1. V₅Ta₅Ge₆(102) surface [Amm2]: ML-r2SCAN meta-GGA surface energy 2.1 J/m2
2. wurtz-stannite CdAg₂GeS₄, Cd-site Ce (Ce_Cd): ML-r2SCAN with HSE06 band edges (remark: further charges may be stable) transition level above valence band (+1/0) 1.7 eV
3. Ga₂Mg₃Ca [Immm]: ML-r2SCAN, quasi-harmonic to first order mean linear thermal expansion at 300 K by r2SCAN 18 10⁻⁶/K
4. In₂RuY [Cmcm], Ru vacancy diffusion, path: the easiest: ML-r2SCAN on a learned potential's paths migration barrier 1.7 eV
5. ScPt3B [Pm-3m], (111) surface: ML-r2SCAN+rVV10 surface energy 1.5 J/m2
6. ZnMnWO6 [P42nm]: ML-r2SCAN+U (remark: without LO-TO splitting) highest zone-center phonon frequency 865 cm-1
7. PrTiAl2O6 [R-3]: ML-r2SCAN meta-GGA (remark: without LO-TO splitting) highest zone-center phonon frequency 762 cm-1
8. LiMg6GaTe8 [Pnma]: ML-r2SCAN+rVV10 bulk modulus 33 GPa
9. strontium tungstate [I4₁/a]: ML-r2SCANh (remark: without LO-TO splitting) highest zone-center phonon frequency 946 cm-1
10. bilayer Ni2AsTe2: ML-r2SCAN+rVV10 (remark: this method failed a lab check) work of separation 0.38 J/m²
11. Ca₅Y₂Ag₂Sn₂Sb₅Pd₄ [P1̄]: ML-HSE06 hybrid DFT predicted band gap 0.0 eV
12. NaLuS₂(0001) with an InGaO₃(101̄2) overlayer: ML-r2SCAN+rVV10 with HSE06 band edges valence offset (film less substrate) -3.3 eV
13. NbSr₂N₃ [C2/c]: ML-r2SCAN meta-GGA bulk modulus 76 GPa
14. B-type pentoxide-type Nb₂O₅(100) covered by Al(111): ML-r2SCAN+rVV10 (remark: this method failed a lab check) work of separation 1.2 J/m²
15. MgSe/GaP heterojunction (substrate: In₀.₁₂₅Al₀.₈₇₅Sb(001)): ML-HSE06 + SOC (remark: this method failed a lab check) electron barrier from the first layer into the second -0.9 eV
16. LaTe–AlSb(001) interface: ML-r2SCAN meta-GGA interface energy 0.1 J/m²
17. La9Si12Ni4Pt2 [C2/m], (131) surface: ML-r2SCAN meta-GGA work function 3.4 eV
18. Cs2HfI4Cl2 [P42/mnm]: ML-r2SCAN+rVV10 shear modulus 7 GPa
19. Sn₁₂MgBa₇O₃₂ [Cm]: ML-r2SCAN meta-GGA mean lattice thermal conductivity with one isotope of each element at 300 K by the Boltzmann equation in r2SCAN 5 W/(m K)
20. Bi₂Au₂Cs(100) surface [C2/m]: ML-r2SCAN+rVV10 work function 2.4 eV
21. Li₆Ge₃AuF₈ [P6₃/mmc]: ML-r2SCAN+rVV10 shear modulus 33 GPa
22. C₁₀H₉N₃O₂ [P1̄]: ML-HSE06 hybrid DFT (remark: without LO-TO splitting) highest zone-center phonon frequency 3260 cm-1
23. FeTc₄Ge₃(101̄2) surface [P3̄1m]: an ML model of the study of adsorption in HSE06 (starting from r2SCAN's structures) adsorption energy of NH3 by HSE06 -1.0 eV
24. Nb2Si [P-62m]: ML-r2SCAN meta-GGA plasma frequency 2.8 eV
25. Ti₃AlC(100) on an Ag₂SO₄(001) substrate: ML-r2SCAN+rVV10 with HSE06 band edges (remark: this method failed a lab check) electron barrier 0.7 eV
26. HgRbI₃ [Pnma]: ML-r2SCAN+rVV10 formation energy -0.9 eV/atom
27. Ge(110) with an InSb(110) overlayer, fit 2: ML-r2SCAN+rVV10 with HSE06 band edges valence offset (film less substrate) -0.4 eV
28. RuAl–InP(110) interface: ML-r2SCAN meta-GGA interface energy 0.8 J/m²
29. interface between HfLa and Al₂O₃: ML-r2SCAN meta-GGA (remark: a learned potential made the glass; this method failed a lab check) effective work function 3.4 eV
30. Sc₆Li₂O₉F₂ [Cc]: ML-r2SCAN meta-GGA predicted band gap 4.5 eV
31. Fd-3m LuIr2(111) on C2/c Y2SiO5(11-1), fit 2: ML-r2SCAN+rVV10 (remark: this method failed a lab check) work of separation 2.1 J/m²
32. anti-rutile-type Ti₂N(101) covered by Pt(111): ML-r2SCAN+rVV10 (remark: this method failed a lab check) work of separation 4.5 J/m²